A fitted model's guesses for possibly hypothetical materials (not calculations)

formula  space group  functional  room-temperature resistivity [μΩ·cm]
GaAlMgCaGe6  R-3m  ML-PBEsol  57